Within ML-r2SCAN+rVV10, LaAlSi2S6 [R3] is found to have an isotopically pure average lattice thermal conductivity at room temperature (r2SCAN, BTE) of 3.3 W m-1 K-1. a V3Sn contact to O-terminated diamond (001) was studied in ML-r2SCAN with HSE06 band edges (remark: this method failed a lab check), where its n-type SBH equals 2.94 eV. Within ML-r2SCAN meta-GGA, Li12K2S7 [P-3] is found to have an estimated bandgap of 3.93 eV. Within ML-r2SCAN meta-GGA, TbCo2B2 [I4/mmm] is found to have a plasma frequency of 4.41 eV.